Estimates, from a fitted model

# ML-estimated formation energy [eV per atom]; ML-estimated atomic volume [Å³]; ML-estimated room-temperature thermal conductivity [W/(m K)]
strontium gallium selenide (Sr₂GaSe₄): -1.6, 27.9, 0.9
YSiB₄: -0.52, 10.72, 39
potassium sulfide (KS₃): -0.63, 26.0, 1.5
AuI3 [P21/c]: -0.06, 37.5, 0.71
Sn3V4O12: -2.3, 11.08, 5.8
K₃FeTeF₁₀: -2.7, 15.76, 1.1
CeCo2Te8: -0.49, 26.6, 1.2
copper oxide (Cu₃O): -0.35, 12.55, 2.6
Eu0.92Ca0.08O [Fm-3m]: -3.2, 17.05, 2.1
STi₂O₆: -2.6, 12.42, 2.9
Al-Ni compound Al₂Ni: -0.47, 14.57, 90
PI₅: -0.08, 41.4, 0.79
Si₂SWO₉: -2.3, 13.75, 3.8
Cr-Pd compound Cr₃Pd: 0.03, 13.00, 6.8
Y₅BO₉: -3.8, 13.22, 3.4
Na₂Bi₂P₂Se₇: -0.49, 27.2, 0.67
TiLi [Fm-3m]: 0.08, 18.35, 27
Au-Mo compound Au₃Mo: 0.18, 16.42, 19
copper tin oxide (CuSnO₃): -1.4, 11.75, 7.2
Sc2ZnO4: -3.3, 11.83, 9
SiBr₆O₁₇: -0.25, 15.36, 1.8
aluminum nickel fluoride (AlNiF₆): -2.9, 11.03, 5.0
zirconium calcium yttrium hydride (Zr₂CaYH₁₃): -0.47, 9.25, 3.5
aluminum sulfide (AlS) [P6₃/mmc, No. 194]: -1.2, 21.1, 12